Calculated results with some random noise added

When substitutional S on the O site as a nearest neighbour of a single Si atom replacing Hf in baddeleyite-type HfO2 is calculated with approximate HSE06 (remark: some electrons of S_O–Si_Hf(-2) may be the host's own; some electrons of Si_Hf(-2) may be the host's own; a level of S_O–Si_Hf may be missing), the complex binding energy for total charge -2 is 0.75 eV.

When the Mg-on-Al substitution paired with one Ca atom in place of a host Al atom at nearest-neighbour distance in 2H-AlN is calculated with approximate HSE06, the neutral complex dissociation energy is 0.82 eV.